Machine-learning estimates, not calculations

Task: estimate the ML-estimated r²SCAN+rVV10 result for VNi₃(101) [I4/mmm]/PrCd(100) [Pm-3m].
Answer: ideal work of separation (W_sep) 3.75 J/m²

Task: estimate the ML-estimated r²SCAN+rVV10 result for Pt₂Ge(10-11) [P-62m]/RbBr(100) [Fm-3m] (remark: this method failed a lab check: work of separation).
Answer: ideal work of separation (W_sep) 0.43 J/m²

Q: What does ML-estimated r²SCAN+rVV10 give for CoSn₂(101) [I4/mcm]/BaNb₄O₆(100) [P4/mmm]?
A: The ideal work of separation (W_sep) is 1.79 J/m².

Task: estimate the ML-estimated r²SCAN+rVV10 result for Fd-3m ZrMo2(100) on Pmmn Cu3Ge(001).
Answer: ideal work of separation (W_sep) 3.42 J/m²

Task: estimate the ML-estimated r²SCAN+rVV10 result for the Ce(111)/MgB₂(10−11) (aluminium diboride type) interface (remark: this method has passed no lab check, and failed one on pairs that react).
Answer: separation work 2.86 J/m²

Task: estimate the ML-estimated r²SCAN+rVV10 result for HgIn(10-14) [R-3m]/Sb₂Te(0001) [P-3m1].
Answer: ideal work of separation (W_sep) 0.62 J/m²

Q: What does ML-estimated r²SCAN+rVV10 give for P-6m2 WC(10-10) on P-3m1 Co2AlSi2(0001)?
A: The ideal work of separation (W_sep) is 3.35 J/m².

Q: What does ML-estimated r²SCAN+rVV10 give for Im-3m Ra(100) on Fm-3m YSe(100)?
A: The ideal work of separation (W_sep) is 0.54 J/m².

Q: What does ML-estimated r²SCAN+rVV10 give for Er(0001) [P6₃/mmc]/SrPd₅(11-21) [P6/mmm]?
A: The ideal work of separation (W_sep) is 3.9 J/m².

Q: What does ML-estimated r²SCAN+rVV10 give for NiSb(0001) [P6₃/mmc]/Ti₄O₅(101) [I4/m]?
A: The ideal work of separation (W_sep) is 3.55 J/m².

Q: What does ML-estimated r²SCAN+rVV10 give for Immm V3B4(001) on P4/mcc TaTe4(100)?
A: The ideal work of separation (W_sep) is 2.23 J/m².

Q: What does ML-estimated r²SCAN+rVV10 give for LaH₂(110) [Fm-3m]/BaNbO₃(110) [Pm-3m]?
A: The ideal work of separation (W_sep) is 1.39 J/m².

Q: What does ML-estimated r²SCAN+rVV10 give for Fm-3m CaSe(100) on I4/mcm SrS2(112)?
A: The ideal work of separation (W_sep) is 0.53 J/m².

Q: What does ML-estimated r²SCAN+rVV10 give for Ru₇B₃(10-10) [P6₃mc]/RbBr(100) [Fm-3m] (remark: this method failed a lab check: work of separation)?
A: The ideal work of separation (W_sep) is 0.78 J/m².

Task: estimate the ML-estimated r²SCAN+rVV10 result for RbTbSe₂(0001) [R-3m]/BaHCl(001) [P4/nmm].
Answer: ideal work of separation (W_sep) 0.15 J/m²

Task: estimate the ML-estimated r²SCAN+rVV10 result for BiOI(001) [P4/nmm]/InP(110) [F-43m].
Answer: ideal work of separation (W_sep) 0.27 J/m²

Task: estimate the ML-estimated r²SCAN+rVV10 result for Cmcm Pd3Te2(110) on Pnma NiSi(011).
Answer: ideal work of separation (W_sep) 2.48 J/m²

Task: estimate the ML-estimated r²SCAN+rVV10 result for Fm-3m Al(111) on I41md TaAs(001).
Answer: ideal work of separation (W_sep) 4 J/m²

Task: estimate the ML-estimated r²SCAN+rVV10 result for I4/mmm Gd2BiO2(101) on P-62m Pd2Ge(11-21).
Answer: ideal work of separation (W_sep) 1.35 J/m²

Task: estimate the ML-estimated r²SCAN+rVV10 result for TbMg(111) [Pm-3m]/ZrRu(110) [Pm-3m].
Answer: ideal work of separation (W_sep) 2.76 J/m²

Q: What does ML-estimated r²SCAN+rVV10 give for Co₂MnSi(110) [Fm-3m]/SrIn₂O₄(001) [Pnma] (remark: this method failed a lab check: work of separation)?
A: The ideal work of separation (W_sep) is 1.53 J/m².

Task: estimate the ML-estimated r²SCAN+rVV10 result for P-43m Cu3NbSe4(100) on P-4m2 AlGaAs2(001) [zincblende (100)].
Answer: ideal work of separation (W_sep) 0.95 J/m²

Q: What does ML-estimated r²SCAN+rVV10 give for GaSb(110) [F-43m]/ThSe₂(100) [Pnma]?
A: The ideal work of separation (W_sep) is 0.36 J/m².

Task: estimate the ML-estimated r²SCAN+rVV10 result for Sc₄C₃(110) [I-43d]/GaSb(110) [F-43m].
Answer: ideal work of separation (W_sep) 2.22 J/m²

Q: What does ML-estimated r²SCAN+rVV10 give for Na₂S(111) [Fm-3m]/AgAlS₂(110) [I-42d]?
A: The ideal work of separation (W_sep) is 0.36 J/m².

Task: estimate the ML-estimated r²SCAN+rVV10 result for Al(100) [Fm-3m]/VIr₃(111) [Pm-3m].
Answer: ideal work of separation (W_sep) 4.56 J/m²

Q: What does ML-estimated r²SCAN+rVV10 give for Pnnm InS(010) on R-3m RbErO2(10-14)?
A: The ideal work of separation (W_sep) is 0.67 J/m².

Q: What does ML-estimated r²SCAN+rVV10 give for Be(0001) [P6₃/mmc]/TaN(11-20) [P-62m]?
A: The ideal work of separation (W_sep) is 2.47 J/m².

Task: estimate the ML-estimated r²SCAN+rVV10 result for the CoAl(110)/Ti₅Si₃(10−10) (Mn5Si3 type) interface (remark: this method has passed no lab check, and failed one on pairs that react).
Answer: separation work 4.09 J/m²

Q: What does ML-estimated r²SCAN+rVV10 give for CuGaTe₂(110) [I-42d]/B₆O(10-11) [R-3m]?
A: The ideal work of separation (W_sep) is 1.68 J/m².

Q: What does ML-estimated r²SCAN+rVV10 give for ThO₂(111) [Fm-3m]/ZnS(0001)A [P6₃mc]?
A: The ideal work of separation (W_sep) is 0.21 J/m².

Q: What does ML-estimated r²SCAN+rVV10 give for PdAs₂(110) [Pa-3]/WN(10-12) [P-6m2]?
A: The ideal work of separation (W_sep) is 3.22 J/m².